Machine-learning estimates, not calculations

Crystal  Space group  System  Theory  Remark  Result
aluminum nitride  -  Mg atom occupying an Al lattice site next to a Nb atom occupying an Al lattice site (Mg_Al–Nb_Al)  ML-HSE06 hybrid DFT  shallow levels aren't counted  transition level below conduction band (+1/0) 2.11 eV
cubic diamond (carbon)  -  Se–vacancy pair (Se_C–Va_C)  ML-HSE06 hybrid DFT  shallow levels aren't counted  transition level below conduction band (0/-1) 1.93 eV
IGZO  P2/m  Cd atom occupying a Zn lattice site next to a vacant Zn site (Cd_Zn–Va_Zn), modeled as an ordered alloy  ML-predicted HSE06 hybrid DFT  shallow levels aren't counted  transition level below conduction band (+1/-2) 1.75 eV
gallium nitride  -  Cu atom occupying a Ga lattice site next to a Hf atom occupying a Ga lattice site (Cu_Ga–Hf_Ga)  ML-estimated HSE06 hybrid DFT  shallow levels aren't counted  transition level below conduction band (+1/0) 2.95 eV